Estimates from a network trained on simulations for real and hypothetical materials (not calculations)

orthorhombic CdAlAsSe in Pca21 was studied in ML-HSE06, on the structure from r²SCANh, where its electronic permittivity in HSE06 equals 6.99. TiSi(001) (Pnma) grown on K3Bi(0001) (P63/mmc) was studied in ML-r²SCAN+rVV10 (remark: this method failed a lab check), where its work of separation equals 0.73 J/m². Within ML-r²SCAN+rVV10, ML PtS2 in contact with Nb(100) is found to have a unrelaxed work of separation of 6.28 J/m². Within ML-r²SCAN, the (100) surface of LaB2C in Pbam is found to have a surface energy of 1.57 J/m2. amorphous Sb13Ga7S80 was studied in ML-HSE06 (remark: a learned potential made the glass), where its estimated gap without tail states equals 2.08 eV. the interface between Ru(0001) and WO2(100) was studied in ML-r²SCAN+rVV10 (remark: this method failed a lab check), where its work of separation equals 2.40 J/m². Within ML-r²SCAN, tetragonal Ta4Ir in I4/m is found to have an energy of formation of -0.34 eV/atom. Within ML-r²SCAN with HSE06 band edges, Cr_Sc in orthorhombic scandium molybdate (growth conditions giving the lowest defect formation energy) (remark: further charges may be stable) is found to have a formation energy with Fermi level in mid gap of 0.34 eV. glassy S0.79Si0.21 was studied in an ML model of a learned potential, where its density equals 1.79 g/cm³. glassy Hf0.41In0.31Ti0.17Zn0.11Ox was studied in ML-r²SCAN (remark: a learned potential made the glass), where its static dielectric constant equals 19.4. Within ML-r²SCAN+rVV10 with HSE06 band edges, a V2AlC(0001) (P63/mmc) contact on CdS(100) (F-43m) (remark: this method failed a lab check) is found to have an electron barrier of 0.53 eV. The (105) surface of tetragonal RbTl2Sn2 in I4/mmm was studied in ML-r²SCAN+rVV10, where its surface energy equals 0.47 J/m2.